Sm3Cd2In5Ni3Rh2 [No. 81] by ML-r2SCAN => ωp 3.4 eV